Estimated by a model fitted to DFT

estimated r²SCAN+rVV10 gives the Al₃Sc(111)/Mn5Si3-type Ti₅Si₃(101̄0) interface (remark: this method has passed no lab check, and failed one on pairs that react) an ideal work of separation (W_sep) of 2.7 J/m².
estimated r²SCAN+rVV10 predicts that P21/m HfTe3(001) on Im-3m V(100) has a separation work of 2.1 J/m².
estimated r²SCAN+rVV10 predicts that a CoO(100)/Te(101̄0) junction has a separation work of 0.6 J/m².
estimated r²SCAN+rVV10 predicts that P-6m2 ZrTe(10-10) on Pm-3m CsCl(110) (remark: this method failed a lab check: work of separation) has a separation work of 0.3 J/m².
estimated r²SCAN+rVV10 gives a WB₂(0001)/hexagonal Si₃N₄(0001) junction (remark: this method failed a lab check: work of separation) a separation work of 3.8 J/m².
estimated r²SCAN+rVV10 gives Fd-3m MgSc2S4(100) on P213 OsSi(100) a separation work of 1.5 J/m².
estimated r²SCAN+rVV10 gives a Hf₃AlN(010)/bcc W(100) junction a separation work of 5.1 J/m².
estimated r²SCAN+rVV10 gives an YP(100)/ScPt₃(111) junction a separation work of 2.3 J/m².
estimated r²SCAN+rVV10 gives Fd-3m LuRh2(110) on Fd-3m LiGa(100) a separation work of 3.1 J/m².
estimated r²SCAN+rVV10 gives a HfMo₂(100)/cubic C(100) junction (remark: this method failed a lab check: work of separation) a separation work of 6.6 J/m².
estimated r²SCAN+rVV10 gives P4/mmm TiAl(101) on Fd-3m ZnGa2O4(110) (remark: this method failed a lab check: work of separation) a separation work of 2.7 J/m².
estimated r²SCAN+rVV10 predicts that a PrPt₂(111)/tetragonal YSi₂(001) junction has a separation work of 3.2 J/m².
estimated r²SCAN+rVV10 gives an As(0001)/TaSb₂(101̄) junction a separation work of 0.4 J/m².
estimated r²SCAN+rVV10 gives a Li(110)/KTaO₃(110) junction (remark: this method failed a lab check: work of separation) a separation work of 1.6 J/m².
estimated r²SCAN+rVV10 gives a Sb(0001)/SrMg₂As₂(0001) junction (remark: this method failed a lab check: work of separation) a separation work of 0.6 J/m².
estimated r²SCAN+rVV10 predicts that P63/mmc Ti3SiC2(10-12) on P6/mmm ScB2(10-11) has a separation work of 3.7 J/m².